Estimates, from a fitted model

For each compound: ML-estimated bandgap [eV]; ML-estimated bulk modulus [GPa]; ML-estimated formation enthalpy [eV/atom]; ML-estimated thermal conductivity [W/m·K]
Li2BeSnS4: 3.14, 46.3, -1.09, 4.57
cesium dichlorobromide (CsBrCl2): 3.03, 9.0, -1.27, 0.481
CsInSn2O6: 3.26, 123, -1.96, 4.28
Cs2SnBr3.67Cl2.33: 3.52, 10.5, -1.61, 0.56
Ba0.02Mg0.98Ti2O5: 3.34, 161, -3.27, 5.7
NaSm1.84Ho0.16IrO6: 0.57, 119, -2.57, 2.22
La2Y3CrSe2O7: 1.76, 112, -3.29, 2.09
Cu0.92Hg0.08I2 [Cmc2_1, orthorhombic]: 1.44, 18.5, -0.23, 0.80
Al0.95In0.05Sb0.9As0.1: 1.55, 57, -0.28, 10.6
Al0.18Cd0.55Sb0.45Te0.82: 1.03, 31.0, -0.36, 0.72
B0.94La0.06I3: 3.12, 8.1, -0.21, 1.16
RbSe3Si: 2.33, 14.8, -0.93, 0.88
SrZnSF: 3.03, 66, -2.46, 2.05
BaLi1.8Ag0.2SnO4 [I-42m, tetragonal]: 3.33, 85, -2.27, 1.97
Sr2.3Ba0.7SiO: 0.85, 49.6, -1.47, 0.80
CeBeAgAs2 [P-3m1, trigonal]: 0.60, 73, -0.76, 2.29
NaH3PdZn: 2.43, 35.5, -0.24, 2.77
Fe2LiF5O: 3.12, 75, -2.54, 3.77
Na3InSe3: 2.47, 22.6, -1.09, 1.12
La5MgPb8PO15: 2.46, 57, -2.28, 1.22
Ba3.5Sr3.5Sn5S15: 2.45, 38.0, -1.54, 0.84
Al0.9989Fe0.0011N: 6.07, 214, -1.64, 231
CsSmTe3O8: 3.38, 38.8, -1.85, 1.00
K2Hg2.4Zn0.6Si2S8: 2.92, 27.5, -0.85, 0.55
KBiV4O12: 2.10, 54, -2.24, 1.61
LaTeBO2 [Cmc21]: 2.82, 40.6, -2.63, 3.02
CsP(SO4)2: 7.39, 19.1, -1.90, 1.58
Rb0.9Cs0.1HgSbSe3: 1.70, 18.9, -0.57, 0.360
Si0.93Tl0.07O2: 5.23, 55, -2.98, 4.90
Li2BaGeO4: 5.62, 79, -2.53, 2.95
Sr1.7Ca0.3CrReO6: 0.19, 171, -2.61, 3.09
BeSiAsP: 1.78, 97, -0.39, 34.5